Estimates, from a fitted model

# ML-estimated bandgap [eV]; ML-estimated thermal conductivity [W/(m K)]; ML-estimated volume per atom [Å³]
Ba0.99Co0.01O: 3.86 1.9 21.1
Ni0.7Zn0.3O: 3.53 10 9.43
Ag6MnSe4: 0.65 0.31 21.1
Cs2Sn(AsSe3)2: 1.48 0.55 32.1
CdInSbSe: 0.63 3.4 31.1
Y3AuO4F4: 3.18 2.4 13.12
Na4SnSe3.7S0.3: 2.21 0.8 26.8
Ba1.2Ca0.8Mn3O8: 1.81 2.5 11.97
GeS0.25Se0.75: 1.27 1.4 22.2
C2P2Se: 2.86 4.8 23.5
MgBi1.88Ca0.12O6: 1.93 9 12.70
Cd0.95Ga0.05O: 2.71 5.6 13.25
In1.6Sc0.4O3: 3.49 9 12.65
SmCd2InTe5 [Cmc2_1, no. 36]: 1.17 0.60 32.1
KCd0.98Ni0.02Cl3: 4.79 0.9 26.1
GeBiGa0.5In0.5Te4: 0.39 0.53 30.8
FeNa(TeS3)2: 1.34 1.2 23.9
LiSb3S5: 1.64 1.0 23.5
I5Ta: 1.34 0.69 38.6
Sn0.1Pb0.9Se0.9S0.1: 0.16 1.0 28.4
Be3Cl13Cr2K: 2.86 1.4 23.7
Ba6.4Sr1.6Hf2Se13: 1.74 0.51 30.7
As2Ba5O10: 4.66 1.9 16.98
Cd0.8Ni0.2S: 1.88 2.2 22.3
Sc0.2Ga0.8N: 3.56 15 11.90
PbS3I4: 1.88 0.74 35.1
Tl2B2S7: 2.43 1.1 22.0
Cs6Lu21Se34Cl: 1.89 1.2 29.5
Al0.81Y0.19N: 4.52 5.0 11.41
FeOI: 1.83 4.4 21.1
Zr0.94Ti0.06S3: 1.89 4.3 20.5
AgLaTe2: 1.18 0.9 30.2